Machine-learning estimates, not calculations

{"formula": "ZrH2 (101) (I4/mmm) on a Co2B (101) (I4/mcm) substrate", "xc": "estimated r2SCAN+rVV10", "interface separation energy [J/m²]": 3.15}
{"formula": "C (100) (Fd-3m) on a TlInTe2 (110) (I4/mcm) substrate", "xc": "estimated r2SCAN+rVV10", "interface separation energy [J/m²]": 1.71}